Estimated by a model fitted to DFT

Within ML-estimated r2SCAN+rVV10, the Nb2GaC(10-10)/Bi(01-12) interface is found to have a work of separation per unit area of 1.5 J m⁻².
P-3m1 CaZn2P2(0001) on P-3m1 MgBr2(0001) was studied in ML-estimated r2SCAN+rVV10, where its work of separation per unit area equals 0.3 J m⁻².
Within ML-estimated r2SCAN+rVV10, the Pd2Si(0001)/Hf(0001) interface is found to have a work of separation per unit area of 4.5 J m⁻².
Within ML-estimated r2SCAN+rVV10, the LiGa(100)/NbAs(001) interface is found to have a work of separation per unit area of 2.8 J m⁻².
a Ni(111) coating on V-ended VB2(0001) was studied in ML-estimated r2SCAN+rVV10 (remark: this method has passed no lab check, and failed one on pairs that react), where its interface separation energy equals 5.5 J m⁻².
the CuTe(001)/TaSi2(0001) interface was studied in ML-estimated r2SCAN+rVV10, where its work of separation per unit area equals 1.2 J m⁻².
the Ir(100)/BaS3(101) interface was studied in ML-estimated r2SCAN+rVV10 (remark: this method failed a lab check: work of separation), where its work of separation per unit area equals 2.3 J m⁻².
Within ML-estimated r2SCAN+rVV10, the CsAu(110)/HfO2(001) (Pbca) interface is found to have a work of separation per unit area of 0.7 J m⁻².